Estimates for ideal, clean interfaces

Q: What does ML-estimated r2SCAN+rVV10 give for P4/mmm MnPt(110) on Fm-3m HoS(100)?
A: The W$_{sep}$ is 1.99 J/m2.

Task: estimate the ML-estimated r2SCAN+rVV10 result for Fm-3m LiBr(100) grown on I-42m Cu$_2$ZnGeSe$_4$(001).
Answer: W$_{sep}$ 0.46 J/m2